Rough figures, taken from calculations and perturbed at random

Formula	Space group	Case	Method	Remark	Result
Sc2O3	Ia-3	S migration by the interstitial mechanism, bixbyite, charge -2	approximate r2SCAN meta-GGA	In r2SCAN a form with the displaced host atom further from the guest, or the host further rearranged, lies up to 1.1 eV below the lowest compact form	E_m (3D) 1.85 eV
β-Ga2O3	C2/m	Al on Ga's site next to interstitial Ga	approximate HSE06 hybrid DFT	-	binding energy of the complex (isolated defects minus complex) for Al_Ga (q = 0) + Ga_i (q = +1) -> (Al_Ga-Ga_i) (q = +1) -0.26 eV
wurtzite ZnO	P63mc	Mg on Zn's site next to Si on Zn's site	approximate HSE06 hybrid DFT	-	binding energy of the complex (isolated defects minus complex) for E_F at midgap -0.04 eV
α-Al2O3	R-3c	Hf on Al's site next to a vacancy of Al	approximate HSE06 hybrid DFT	the host may rearrange around v_Al(+1); v_Al can rearrange into a lower defect	binding energy of the complex (isolated defects minus complex) for Hf_Al (q = +1) + V_Al (q = +1) -> (Hf_Al-V_Al) (q = +2) -0.13 eV
Si (silicon)	-	Cu interstitial migration, q = 0, unpaired electrons: 1	approximate r2SCAN meta-GGA	At the lowest form or the saddle a carrier is only weakly bound, and spreads over much of the supercell	E_m (3D) 0.44 eV
Ge (germanium)	-	complex formed by a substitutional Al dopant and a substitutional In dopant (Al_Ge–In_Ge)	approximate HSE06 hybrid DFT	-	binding energy of the complex (isolated defects minus complex) for Al_Ge (q = -1) + In_Ge (q = -1) + h⁺ -> (Al_Ge-In_Ge) (q = -1) -0.14 eV
CaF2	Fm-3m	vacancy of Ca next to interstitial H	approximate HSE06 hybrid DFT	the host may rearrange around v_Ca–H_i(+1)	donor level (+1/0) above E_v 0.8 eV
HfZrO4 (HZO)	Pc, #7	complex formed by C substituting for O and a vacancy on the O sublattice (C_O–V_O), modeled as an ordered alloy	approximate HSE06 hybrid DFT	-	binding energy of the complex (isolated defects minus complex) for C_O (q = -2) + V_O (q = +2) -> (C_O-V_O) (q = 0) 1.11 eV
alpha-quartz silicon dioxide	-	complex formed by Ga substituting for Si and a Na interstitial defect (Ga_Si–Na_i)	approximate HSE06 hybrid DFT	the host may rearrange around Ga_Si–Na_i(-2); Ga_Si–Na_i(-2) may not be converged; some electrons of Ga_Si–Na_i(-2) may be the host's own	transition level (0/-2) above E_v 7.31 eV
wurtzite AlN	P63mc	Ga on Al's site next to Mg on Al's site	approximate HSE06 hybrid DFT	-	binding energy of the complex (isolated defects minus complex) for neutral pair from neutral constituents 0.09 eV
ZrSiO4 (zirconium orthosilicate)	I41/amd, #141	complex formed by N substituting for O and P substituting for Si (N_O–P_Si)	approximate HSE06 hybrid DFT	-	binding energy of the complex (isolated defects minus complex) for N_O (q = 0) + P_Si (q = +1) -> (N_O-P_Si) (q = +1) -0.01 eV
GaN (gallium(III) nitride)	-	complex formed by Fe substituting for Ga and Sn substituting for Ga (Fe_Ga–Sn_Ga)	approximate HSE06 hybrid DFT	-	donor level (+1/0) below E_c 1.03 eV
GaAs (gallium(III) arsenide)	-	Zr interstitial migration, q = +1, unpaired electrons: 3	approximate r2SCAN meta-GGA	If the spin changes on the way, to 1 unpaired electrons, the barrier in r2SCAN could be as low as 1.26 eV	E_m (3D) 2.32 eV
rhombohedral lithium tantalate	R3c, #161	Mn interstitial migration, q = +2, unpaired electrons: 5	approximate HSE06 hybrid DFT	-	E_m (3D) 2.74 eV
rutile SnO2	P42/mnm	Zn on Sn's site next to Zn on Sn's site	approximate HSE06 hybrid DFT	the host may rearrange around Zn_Sn–Zn_Sn(-1)	binding energy of the complex (isolated defects minus complex) for E_F at midgap 1.25 eV
GaP	F-43m	Se migration by the vacancy mechanism, zinc-blende, on P's site, paired with a vacancy of P, charge -2	approximate r2SCAN meta-GGA	-	E_m (3D) 2.69 eV
c-boron nitride	-	complex formed by Be substituting for B and O substituting for N (Be_B–O_N)	approximate HSE06 hybrid DFT	at or just beyond a band edge in HSE06	transition level (0/-2) above E_v 5.64 eV
fluorite-type nickel disilicide	Fm-3m, #225	migration of the Ru_Ni–V_Ni pair	approximate r2SCAN meta-GGA	The final single points moved r2SCAN's barrier by +0.33 eV, so it depends on the k-points, or on which electronic state a run finds; In r2SCAN the search met a form with two or more host atoms on other elements' sites, 2.3 eV under the path's top; The r2SCAN search in 96 sites also met a path whose top is at only about 3.0 eV	E_m (3D) 4.17 eV
InGaZnO4 (IGZO)	P2/m, #10	complex formed by Sn substituting for Ga and a F interstitial defect (Sn_Ga–F_i), modeled as an ordered alloy	approximate HSE06 hybrid DFT	-	donor level (+1/0) below E_c 2.15 eV
A-lanthanum(III) oxide	-	complex formed by Ge substituting for La and a vacancy on the La sublattice (Ge_La–V_La)	approximate HSE06 hybrid DFT	the host may rearrange around Ge_La–v_La(-4); Ge_La–v_La(-4) may not be converged; Ge_La–v_La can rearrange into a lower defect	binding energy of the complex (isolated defects minus complex) for Ge_La (q = -1) + V_La (q = -3) -> (Ge_La-V_La) (q = -4) 0.1 eV
Si2N2O	Cmc21	O vacancy	approximate HSE06 hybrid DFT	-	double acceptor level (-1/-2) above E_v 6.07 eV
HfO2 (hafnium dioxide)	Pca21, #29	complex formed by Si substituting for Hf and Sr substituting for Hf (Si_Hf–Sr_Hf)	approximate HSE06 hybrid DFT	-	binding energy of the complex (isolated defects minus complex) for E_F at midgap 0.96 eV
4H-silicon carbide	P63mc, #186	C self-interstitial (C_i)	approximate HSE06 hybrid DFT	-	donor level (+1/0) above E_v 1.6 eV
tetragonal SrTiO3	I4/mcm	Al on Ti's site next to Mg on Ti's site	approximate HSE06 hybrid DFT	sensitive to the host's soft mode; the perfect host can distort, which the reference lacks; the host may rearrange around Mg_Ti(0)	binding energy of the complex (isolated defects minus complex) for Al_Ti (q = -1) + Mg_Ti (q = 0) -> (Al_Ti-Mg_Ti) (q = -1) 0.11 eV